(001)-oriented stannic selenide surface [P2/m, #10] by ML-r²SCAN+rVV10 => surface energy γ 0.16 J/m^2
GeC8S4I12 [P-4], (001) surface by ML-r²SCAN+D4 => surface energy γ 0.11 J/m^2